## KSnBiF6 [P3]
ML-r2SCAN+rVV10 results
distance to the next valence band: 1.301 eV

## Cu2 O6 Ra1 Te1 [R3]
ML-DFT (r2SCAN) results
distance to the next valence band: 0.029 eV